compound, symmetry, method, dip position in the reflection spectrum [nm]
Y2RuTaGa4, #38, ML-r²SCAN, 468
MgNi2Mo, #194, ML-r²SCAN, 528
V6CuPd2, #164, ML-r²SCAN, 450
Sc4ZrN2, #71, ML-r²SCAN, 454